# Learned estimates of DFT results for possibly hypothetical materials (not calculations)

tetragonal BaAl2ZrO6(101) (I4/mmm) by ML-r²SCAN+U -> γ_surf 1.09 J m-2
triclinic Ba7MgTe8O32 (P1) by ML-B3LYP -> total (electronic + ionic) dielectric constant 10.2
tetragonal Zn3Pd2Cu (P4/mmm) by ML-r2SCAN -> formation enthalpy -0.40 eV/atom
tetragonal CS (P42/mmc) by ML-G0W0 with spin-orbit coupling -> predicted energy gap 4.00 eV